Estimates, from a fitted model

For each compound: ML-estimated band gap [eV]; ML-estimated energy of formation [eV/atom]
YMn3Pt6O15, 1.08 -1.32
SrCuSO, 1.43 -1.69
Dy1.93La0.07Zr2O7, 4.83 -3.84
Hg2NCl (No. 33), 2.15 -0.07
CoRuTa0.8Nb0.2O6, 1.13 -1.89
Tb0.95Ce0.05I0.75Br2.25, 3.58 -2.04
CuFe(GeO3)2, 2.07 -1.66
BaYKS3, 3.69 -2.25
Mn(AsSe2)2, 1.12 -0.35
In1.84Ho0.16O3, 3.70 -2.06
ZnSiAu2S4, 2.64 -0.52
SrGa2SeS3, 3.57 -1.37
I2O, 1.36 -0.15
Cs0.6Li1.4WCl6, 1.79 -1.58
Al0.8In0.2O, 3.10 -2.70
SrReH9, 3.73 -0.22
In1.3Ga0.7CuS3.5, 1.77 -0.71
Zn4Sn3S10, 2.16 -0.71
Rb6Co4Se4I4O25, 3.27 -1.13
CaZr8CuSN11, 2.05 -1.73
La0.97InBi0.03Se2O, 1.60 -1.95
Yb2ScCoSe6, 0.58 -1.51
Bi0.25Nd0.75Rh3O6, 1.27 -1.53
Ta2Se2O9, 4.15 -2.05
Al2Cd2Se5, 2.56 -0.89
K3P0.85As0.15 (No. 194), 1.05 -0.43
O11P1.6SrTa2V0.4, 3.37 -2.93
Sr3.95Ba0.05Sb2O, 1.32 -1.72
Yb2BeSe4, 1.76 -1.65
Al0.1In0.9Sb, 0.40 -0.16
RbScF4, 9.03 -3.88
Ge3CS3, 2.06 -0.15